Estimates, from a fitted model

Columns: ML-estimated forbidden gap [eV]; ML-estimated melting point [K]; ML-estimated modulus of compression [GPa]; ML-estimated modulus of rigidity [GPa]
K2MnO3 1.6 1260 55 25.0
SnPF 1.8 720 31 18.5
NaBrO₂ 3.0 578 25 12.4
RbSmCdTe₃ 1.7 1275 21 12.3
Na₃LaGe₂O₇ 4.7 1450 69 31.5
Ga₂SiTe₃ 1.1 847 27 14.7
Sm₂O₂(CN₂) 4.3 2008 120 29.2
Mn₂Ru₃Se₅O₉ 1.5 1117 63 28.2
Zn₀.₀₅Ga₀.₉₅Sb₀.₉₇Te₀.₀₃ 0.75 941 56 31.8
Li₂In₂Si₀.₄Ge₀.₆S₆ (Cc) 3.4 1141 34 18.2
K₂Re₀.₂₅Ir₀.₇₅Cl₆ (Fm3̄m) 1.8 747 16 7.7
Cs₂SnI₅.₂Cl₀.₈ (Fm3̄m) 1.4 712 11 5.1
AgBiSe1.2O0.4Te0.1S0.3 0.69 1040 60 21.3
Cs2ZrCuS4 2.4 1252 24 12.9
Na₃As₂Ga 1.1 999 30 15.9
Na₂CdGe₃S₈ 2.9 877 26 12.7
Ba₄InTlAg₂Se₇ 1.7 1273 39 19.8
LiVCoO4 2.1 1344 100 50.0
Sr₃Se₀.₇₅S₂.₂₅ClO₈ 4.8 1199 53 23.6
Cs₆Ca₃Al₂In₆Te₁₈ 1.8 1096 16 9.7
LaKZnSe₃ 2.7 1343 26 15.0
Ba₆GdSc₇Fe₂O₂₁ 3.1 2057 140 70
YVN₂O 1.7 1731 110 59
Ga0.82In0.18Se 1.9 1117 34 17.9
Ba₂GaO₄ 3.9 1769 80 36.9
Ba₅Al₂Sn₂P₈ 1.2 1555 46 25.7
NaLaO2 (R-3m) 5.3 2026 77 43.1
Cs₂RbInCl₆ 4.9 960 16 7.9
PbTe₀.₆₆Se₀.₃₄ (Fm3̄m) 0.26 1198 44 24.2
NaI₁₅ 1.3 366 9 4.23
Al₆Mg₃Sn₂Hg₄Se₂₀ 2.1 1141 37 17.7
In₀.₉₅Sb₀.₆Ga₀.₀₅As₀.₄ (F4̄3m) 0.19 900 54 24.7